Sr2ZnP3WN9 [P-421m] by ML-r2SCAN -> αh 2.87
orthorhombic Si2Sn10Ge3O30 [P212121] by ML-r²SCAN+rVV10 and r²SCAN -> αh 5.1
Cd3(IO4)2 [Pna21] by ML-r2SCAN -> αh 7.1
orthorhombic SnAgYS4 [Imma] by ML-r2SCAN -> αh 1.26
rhombohedral zinc carbonate [R-3c] by ML-r2SCAN -> αh 5.0
orthorhombic HfLa2Se5 [Pnma] by ML-r2SCAN -> αh 1.06
trigonal potassium indium tungstate [P-3m1] by ML-r2SCAN -> αh 7.4
NbVO5 [P21/c] by ML-r2SCAN -> αh 4.4